Machine-learning estimates, not calculations

ML-estimated HSE06 gives the Cl_i-Na_i pair in diamond cubic Si (Fd-3m) an energy gain upon Cl_i(0) + Na_i(+1) + e⁻ → Cl_i–Na_i(0) of 0.6 eV.